{"formula": "SbAsO3", "sg": "C2/m", "xc": "ML-r2SCAN+rVV10", "enthalpy of formation [eV atom⁻¹]": -1.31}